ML estimates for materials that may not exist (not first-principles results).

Crystal  Symmetry  Case  Theory  Remark  Result
BaMgF4  Cmc21  Al on Mg's site  ML-r²SCAN with HSE06 band edges  further charges may be stable  charge-state transition level (0/+) referenced to the VBM 8.24 eV
Y2TiS5  C2/c  (001) surface, from the bulk band edges  ML-r²SCAN+U  -  IP 5.68 eV
Bi2 Co3 Zr1(100) surface  No. 63  -  ML-DFT-PBEsol  -  electron work function 4.16 eV
amorphous Ge–Se–S (15 at.% Ge, 61 at.% Se and 24 at.% S)  -  -  ML-r²SCAN with HSE06's shift  a learned potential made the glass; this method failed a lab check  predicted optical band gap (Tauc) 1.83 eV